XA-type V2FeAl | ML-r2SCAN meta-GGA | highest phonon frequency 380 cm-1